Rough figures, taken from calculations and perturbed at random.

The predicted metastable (−1/−2) double acceptor level below the conduction band for In on Sn's site next to K on Sn's site in α-SnO (P4/nmm), using approximate HSE, is about 0.35 eV.
For reference, the approximate HSE segregation energy from bulk Ge for Se_Ge or Se_Si at the Si0.5Ge0.5/Ge(001) heterointerface (1.55·10¹⁴ at./cm²) (remark: the alloy is an ordered stand-in) is about -0.2 eV.
Result for Pt (111) on a K-terminated KMgF3 (001) substrate (remark: this method failed a lab check: a work of adhesion's change between two substrates), approximate r2SCAN+rVV10 level, work of separation: about 0.52 J m-2.
In this work, the VBO (In2Se3-tet relative to HfNI) for a vertical HfNI/In2Se3-tet heterostructure of monolayers (remark: this method failed a lab check: barrier for holes) at the approximate r2SCAN+rVV10 with HSE06 band edges level is 0.4 eV.
Question: For a B vacancy defect next to Si at the B position in boron nitride (BN) (F-43m, #216), what is the (+1/0) donor level above the valence band in approximate HSE? Answer: 0.9 eV.
If you need the E_seg per defect for a Σ = 3 (112) boundary in molybdenum with the atom at its spacious site removed (2-fold cell), approximate r2SCAN (VASP, on a learned potential's structure, coarse mesh) gives -0.11 eV.
Evaluating the pair binding energy for (P_Si–S_O)^{••} from P_Si^{•} + S_O^{•} (energy cost of separating the pair) for P on Si's site next to S on O's site in alpha-quartz SiO2 (P3221) with approximate r²SCAN gives -1.4 eV.
For the Em (3D) for diffusion of Cd-site Cu via Cd vacancies in zinc-blende cadmium(II) telluride (2- charge state, unpaired electrons: 1), the approximate r²SCAN value is about 0.70 eV.
Note that the approximate r²SCAN minimum computed energy of the pair at 3.61 Å relative to the pair at its shortest separation (total charge +2) for Cl at the C position next to Al at the Si position in 4H-carborundum is about 0.88 eV.
The predicted VBO (In0.375Ga0.625As0.1875P0.8125 relative to In0.6875Ga0.3125As0.25P0.75) for the In0.375Ga0.625As0.1875P0.8125/In0.6875Ga0.3125As0.25P0.75 interface grown on AlAs(001), using approximate HSE06 with spin–orbit coupling, is about -0.2 eV.
Evaluating the (−2/−3) triple acceptor level above the valence band for a Hf vacancy defect next to W at the Hf position in monoclinic hafnium(IV) oxide (P2_1/c, #14) (remark: W_Hf–v_Hf can rearrange into a lower defect) with approximate PBE0 gives 4.88 eV.
Based on approximate r²SCAN, the substitutional dopant energy in the sixth silicon atomic layer from the interface, referenced to the primary interface site for Zn substituting for Ge or Si at the Si0.5Ge0.5/Si(111) heterointerface (1.95·10¹⁴ at./cm²) (remark: the alloy is an ordered stand-in) is estimated at about 0.47 eV.
As for R-3 ZnSnF6(01-12) on Ia-3 Ho2O3(100), the work of separation with approximate r2SCAN+rVV10 comes out at about 1.9 J m-2.
In approximate r²SCAN, the impurity transfer energy from bulk In0.5Ga0.5P to bulk In0.5Al0.5P associated with the In0.5Al0.5P/In0.5Ga0.5P(001) heterojunction with an interfacial Sb_P defect (1.55·10¹⁴ at./cm²) is about 0.25 eV.
